Machine-learning estimates, not calculations

1. crystalline InGaZnO4, with Ga and Zn ordered in rows, In vacancy as a nearest neighbour of a single Hf atom replacing Zn: estimated HSE06 binding energy (attraction positive) for Hf_Zn(+2) + v_In(0) → Hf_Zn–v_In(+2) 0.24 eV
2. wurtzite AlN, Sc substituting for Al and As on the N sublattice side by side: surrogate HSE06 binding energy evaluated at the valence band's top 0.66 eV
3. 4H-SiC, chlorine in place of one carbon atom next to a nitrogen atom occupying a carbon site: ML-estimated HSE06 (remark: shallow levels aren't counted) ε(0/-1) − E_V 3.11 eV
4. diamond cubic Si [Fd-3m], C_Si-O_Si pair: ML-estimated HSE06 defect-pair binding energy for C_Si(0) + O_Si(-1) → C_Si–O_Si(-1) 1.18 eV
5. cuprite (Cu2O), C in place of one O atom next to Na substituting for Cu: ML-estimated HSE06 (remark: shallow levels aren't counted) thermodynamic charge transition level (0/-1) from the valence band 0.94 eV
6. monoclinic HfO2, one Cr atom in an interstitial position in the first coordination shell of a single O interstitial: estimated HSE06 binding energy (positive if they attract) (Fermi level at the conduction band's bottom) -0.23 eV
7. wurtzite GaN, one Cu atom in an interstitial position next to substitutional Mg on the Ga site: estimated HSE06 (remark: shallow levels aren't counted) ε(+1/0) above the valence band maximum 1.2 eV
8. zincite (ZnO), Nb on Zn's site next to interstitial Co: estimated HSE06 (remark: shallow levels aren't counted) +5/+4 charge-state transition energy above the VBM 0.53 eV
9. rutile SnO2 [P42/mnm], Co atom at an interstitial site beside In in place of one Sn atom: estimated HSE06 (remark: shallow levels aren't counted) +2/+1 level, VBM-referenced 0.84 eV
10. HfZrO4 [Pc], Ta on Hf's site next to interstitial F, an ordered alloy: ML-predicted HSE06 defect-pair binding energy for Ta_Hf(+1) + F_i(+1) → Ta_Hf–F_i(+2) -0.17 eV
11. alpha-quartz SiO2 [P3221], Cd on Si's site next to a vacancy of Si: surrogate HSE06 binding energy (positive if they attract) (Cd_Si(-2) + v_Si(0) → Cd_Si–v_Si(-2)) 2.19 eV
12. CoSi2 [Fm-3m], Cr substituting Si and migrating via a Si vacancy, fluorite-type: ML-r2SCAN diffusion barrier 1.81 eV
13. anatase (TiO2), single Li atom replacing Ti paired with substitutional Mg on the Ti site at nearest-neighbour distance: surrogate HSE06 binding energy for E_F pinned at the host's own trapped hole's level 0.55 eV
14. orthorhombic Si2N2O, O monovacancy in the first coordination shell of the Nb_Si substitutional defect: ML-HSE06 (remark: shallow levels aren't counted) E(+3/+1) − E_VBM 0.5 eV
15. zinc-blende ZnTe, Si occupying one Zn site in the first coordination shell of substitutional I on the Te site: ML-estimated HSE06 binding energy with pair and constituents neutral 0.91 eV
16. β-Si3N4, C on Si's site next to Mg on Si's site: estimated HSE06 binding energy evaluated at mid-gap 0.62 eV